Calculated results with some random noise added

Within approximate HSE06, substitutional Ga on the Al site complexed with substitutional Mg on the Al site in theta-Al₂O₃ is found to have a trap level Et − Ev (−/0) of 0.78 eV.